Surrogate-model predictions

a SrHg(100) (Pm-3m)/Na3OCl(100) (Pm-3m) stack was studied in ML-estimated r2SCAN+rVV10 (remark: this method failed a lab check: work of separation), where its work of separation (WoS) equals 0.9 J/m^2.

a Nb5B6(010) (Cmmm)/ZrPtGe(001) (Pnma) stack was studied in ML-estimated r2SCAN+rVV10, where its work of separation (WoS) equals 4.09 J/m^2.

Within ML-estimated r2SCAN+rVV10, a HfB2(10-11) (P6/mmm)/Hf2Ge(101) (I4/mcm) stack is found to have a work of separation (WoS) of 3.57 J/m^2.

a Cr5B3(112) (I4/mcm)/KLaO2(0001) (R-3m) stack was studied in ML-estimated r2SCAN+rVV10 (remark: this method failed a lab check: work of separation), where its work of separation (WoS) equals 0.89 J/m^2.

Fm-3m Pd(100) on Fm-3m Cu(111) was studied in ML-estimated r2SCAN+rVV10, where its work of separation (WoS) equals 3.62 J/m^2.

a GaP(110) (F-43m)/SrMg2As2(0001) (P-3m1) stack was studied in ML-estimated r2SCAN+rVV10, where its work of separation (WoS) equals 0.8 J/m^2.

Zn(0001) on Si-ended Mo3Si(110) (A15 structure) was studied in ML-estimated r2SCAN+rVV10 (remark: this method has passed no lab check, and failed one on pairs that react), where its interfacial cleavage energy equals 1.88 J/m^2.

an YSb(100) (Fm-3m)/CaBr2(100) (Pnnm) stack was studied in ML-estimated r2SCAN+rVV10 (remark: this method failed a lab check: work of separation), where its work of separation (WoS) equals 0.58 J/m^2.

Within ML-estimated r2SCAN+rVV10, I41md TaP(001) on I4/mcm Mo5Si3(100) is found to have a work of separation (WoS) of 4.96 J/m^2.

Within ML-estimated r2SCAN+rVV10, a MoTe2(001) (P21/m)/Cu2ZnSiS4(010) (Pmn21) stack (remark: this method failed a lab check: work of separation) is found to have a work of separation (WoS) of 0.44 J/m^2.

Within ML-estimated r2SCAN+rVV10, a FeAl6(111) (Cmcm)/Ti5Te4(100) (I4/m) stack is found to have a work of separation (WoS) of 0.63 J/m^2.

Fm-3m TiC(100) on P-3m1 SrMg2Bi2(10-11) was studied in ML-estimated r2SCAN+rVV10 (remark: this method failed a lab check: work of separation), where its work of separation (WoS) equals 0.84 J/m^2.

Within ML-estimated r2SCAN+rVV10, P4/mmm MnIr(110) on Cmcm La3TaO7(001) (remark: this method failed a lab check: work of separation) is found to have a work of separation (WoS) of 1.82 J/m^2.

Within ML-estimated r2SCAN+rVV10, a Nb3Te4(10-10) (P63/m)/ZrO2(100) (Pca21) stack (remark: this method failed a lab check: work of separation) is found to have a work of separation (WoS) of 1.19 J/m^2.

Within ML-estimated r2SCAN+rVV10, an Ag2ZnSnS4(110) (I-42m)/BaTiO3(100) (P4mm) stack is found to have a work of separation (WoS) of 0.53 J/m^2.

Within ML-estimated r2SCAN+rVV10, a TiC(100) (Fm-3m)/Rb2PtCl6(110) (Fm-3m) stack (remark: this method failed a lab check: work of separation) is found to have a work of separation (WoS) of 0.36 J/m^2.

an YB4(001) (P4/mbm)/HfO2(001) (P42/nmc) stack was studied in ML-estimated r2SCAN+rVV10 (remark: this method failed a lab check: work of separation), where its work of separation (WoS) equals 2.08 J/m^2.

a Cu3Al(100) (Pmmn)/RbHoSe2(10-11) (R-3m) stack was studied in ML-estimated r2SCAN+rVV10 (remark: this method failed a lab check: work of separation), where its work of separation (WoS) equals 0.69 J/m^2.

a CaCN2(11-20) (R-3m)/LiBr(110) (Fm-3m) stack was studied in ML-estimated r2SCAN+rVV10, where its work of separation (WoS) equals 0.5 J/m^2.

Within ML-estimated r2SCAN+rVV10, a LaRh(111) (Cmcm)/HoMg(100) (Pm-3m) stack is found to have a work of separation (WoS) of 1.98 J/m^2.

a Ta2B(101) (I4/mcm)/Ag(111) (Fm-3m) stack was studied in ML-estimated r2SCAN+rVV10, where its work of separation (WoS) equals 2.73 J/m^2.

P6/mmm AlB2(10-11) on Pm-3m CsPbF3(110) was studied in ML-estimated r2SCAN+rVV10 (remark: this method failed a lab check: work of separation), where its work of separation (WoS) equals 0.78 J/m^2.

a Mo3B2(100) (P4/mbm)/ZnCl2(010) (Pna21) stack was studied in ML-estimated r2SCAN+rVV10 (remark: this method failed a lab check: work of separation), where its work of separation (WoS) equals 2.17 J/m^2.

a TaSi2(10-10) (P6422)/Tc(10-11) (P63/mmc) stack was studied in ML-estimated r2SCAN+rVV10, where its work of separation (WoS) equals 4.93 J/m^2.